ML estimates for real and hypothetical materials (not calculations).

According to ML-r²SCAN+rVV10, Bi(0001) bonded to Fe2P-structured Pd2Si(11−21) (remark: this method failed a lab check) has a work of interfacial separation per unit area of 1.1 J/m2. According to ML-r²SCAN+rVV10, AgMg(110) bonded to rock salt-structured SrO(110) (remark: this method failed a lab check) has a work of interfacial separation per unit area of 1.4 J/m2. At the ML-r²SCAN+rVV10 level, Ni(001) bonded to V-terminated A15-structured V3Si(001) (remark: this method failed a lab check) shows a work of interfacial separation per unit area of 4.9 J/m2. According to ML-r²SCAN+rVV10, Ir(001) on BaSO4(001) (baryte structure) (remark: this method failed a lab check) has a work of interfacial separation per unit area of 0.7 J/m2. At the ML-r²SCAN+rVV10 level, Ir(001) bonded to CuAl2-structured Ta2B(101) (remark: this method failed a lab check) shows a work of interfacial separation per unit area of 6.0 J/m2. According to ML-r²SCAN+rVV10, Rh(111) bonded to B-terminated aluminium diboride-structured HfB2(0001) (remark: this method failed a lab check) has a work of interfacial separation per unit area of 5.2 J/m2. According to ML-r²SCAN+rVV10, Ni(111) bonded to α-MoB-structured WB(112) (remark: this method failed a lab check) has a work of interfacial separation per unit area of 4.5 J/m2. At the ML-r²SCAN+rVV10 level, Cu(001) on CaF2(111) (fluorite structure) (remark: this method failed a lab check) shows a work of interfacial separation per unit area of 0.5 J/m2. At the ML-r²SCAN+rVV10 level, W(110) on ThO2(110) (fluorite structure) (remark: this method failed a lab check) shows a work of interfacial separation per unit area of 1.5 J/m2. According to ML-r²SCAN+rVV10, CuZn(110) bonded to shcherbinaite-structured V2O5(001) (remark: this method failed a lab check) has a work of interfacial separation per unit area of 1.0 J/m2. According to ML-r²SCAN+rVV10, CuAu(101) bonded to rock salt-structured ScN(001) (remark: this method failed a lab check) has a work of interfacial separation per unit area of 1.4 J/m2. At the ML-r²SCAN+rVV10 level, Be(0001) bonded to ZrO2(100) (polar orthorhombic hafnia type) (remark: this method failed a lab check) shows a work of interfacial separation per unit area of 1.3 J/m2.